Machine-learning estimates, not calculations

According to ML-HSE, In_C–P_C in diamond (C) has a pairing energy (> 0 is attractive) for Fermi energy at mid-gap of -0.55 eV.
At the ML-r²SCAN level, C migration by the vacancy mechanism in GaAs in F-43m (zinc-blende, on As's site, paired with a vacancy of As, charge -2) shows a migration barrier of 2.37 eV.